# Neural-network predictions for materials that may not exist (not calculations)

## tetragonal AgAlS2(101)/trigonal BaMg2P2(10-11) junction
ML-r²SCAN+rVV10 with HSE06 band edges results
band offset VBM(AgAlS2) − VBM(BaMg2P2): -1.09 eV

## NiVZr2 (P4/mmm), neutral zirconium-site vacancy, Zr-rich
ML-DFT-r2SCAN results
formation energy E_f: 2.58 eV

## ordered NaIn1.5Ga1.5GeSb2 (P-1)
ML-HSEsol results
predicted energy gap: 0.40 eV

## Ga2SeO2 (I41md)
ML-r²SCAN+rVV10 results
G: 30.3 GPa